Estimates for ideal, clean interfaces

At the surrogate r2SCAN+rVV10 level, zirconium diboride (10-11)/cubic zirconia (110) (remark: this method failed a lab check: work of separation) shows a work of separation of 2 J/m². At the surrogate r2SCAN+rVV10 level, hexagonal molybdenum ditelluride (0001)/potassium bromide (110) shows a work of separation of 0.2 J/m². At the surrogate r2SCAN+rVV10 level, yttrium sesquicarbide (110)/cubic cadmium sulfide (110) (remark: this method failed a lab check: work of separation) shows a work of separation of 1.9 J/m². According to surrogate r2SCAN+rVV10, Fm-3m Rh(111) on Pnma SrCaSn(100) (remark: this method failed a lab check: work of separation) has a work of separation of 2 J/m². According to surrogate r2SCAN+rVV10, MgAg (111)/Bi2OS2 (001) (remark: this method failed a lab check: work of separation) has a work of separation of 0.8 J/m². At the surrogate r2SCAN+rVV10 level, lead(II) oxide (100)/silicon disulfide (100) shows a work of separation of 0.2 J/m². At the surrogate r2SCAN+rVV10 level, indium (001)/trititanium aluminide (10-10) shows a work of separation of 2.7 J/m². According to surrogate r2SCAN+rVV10, Rb2HgO2 (101)/InGaAs2 (100) [zincblende (110)] has a work of separation of 0.3 J/m². According to surrogate r2SCAN+rVV10, P-62m Yb3Si5(10-11) on P63/mmc Ta3AlC2(0001) has a work of separation of 3.5 J/m². According to surrogate r2SCAN+rVV10, BaAg2 (011)/iron trigallide (001) (remark: this method failed a lab check: work of separation) has a work of separation of 1.6 J/m². According to surrogate r2SCAN+rVV10, Cmcm ScSi(010) on Pm-3m YMg(100) has a work of separation of 2.5 J/m². According to surrogate r2SCAN+rVV10, cubic cadmium sulfide (100)/arsenic triselenide (010) has a work of separation of 0.4 J/m². According to surrogate r2SCAN+rVV10, HfMo2 (111)/YbIn (111) has a work of separation of 4 J/m². According to surrogate r2SCAN+rVV10, cadmium (0001) on scandium oxide (110) (remark: this method failed a lab check: a work of adhesion's change between two substrates) has a work of separation of 0.7 J/m². At the surrogate r2SCAN+rVV10 level, dicobalt boride (110)/tantalum arsenide (103) shows a work of separation of 3.2 J/m². According to surrogate r2SCAN+rVV10, FeNi3 (110)/PtAl (100) has a work of separation of 3.4 J/m². At the surrogate r2SCAN+rVV10 level, titanium (10-10)/hexagonal lanthanum (0001) shows a work of separation of 2.7 J/m². At the surrogate r2SCAN+rVV10 level, rhenium (0001)/ScPt3 (111) shows a work of separation of 5.1 J/m². At the surrogate r2SCAN+rVV10 level, aluminum (110)/cadmium fluoride (111) (remark: this method failed a lab check: work of separation) shows a work of separation of 1.1 J/m². At the surrogate r2SCAN+rVV10 level, Pnma PtSi(011) on Pm-3m YbHg(111) shows a work of separation of 2.3 J/m². At the surrogate r2SCAN+rVV10 level, Cmcm YGe3(001) on C2/m Al2O3(100) (remark: this method failed a lab check: work of separation) shows a work of separation of 0.5 J/m². At the surrogate r2SCAN+rVV10 level, copper (100)/AgLaOS (001) (remark: this method failed a lab check: work of separation) shows a work of separation of 1.8 J/m². At the surrogate r2SCAN+rVV10 level, F-43m YNiSb(110) on Pnma GeSe(001) shows a work of separation of 1.4 J/m². At the surrogate r2SCAN+rVV10 level, zirconium dodecaboride (100)/strontium telluride (100) (remark: this method failed a lab check: work of separation) shows a work of separation of 0.9 J/m².